# Learned estimates of DFT results for possibly hypothetical materials

NbSe₂Cl₂ (P1̄, no. 2) by ML-r2SCAN+rVV10 => phonon free energy at 200 K 14 meV per atom
BaZn(SeO4)2 (P-3) by ML-r²SCAN => frequency of the uppermost LO branch as q → 0 936 1/cm
PtP2O6 (Pmna), F on O's site, in the growth that favours it most by ML-r2SCAN with HSE06 band edges (remark: further charges may be stable) => defect formation energy of the +1 charge state for EF at the valence band edge 0.1 eV
Ac₂TlFrCl₈ (P2/m, no. 10) by ML-r2SCAN+rVV10 shifted to the HSE06 gap => birefringence at 589 nm 0.04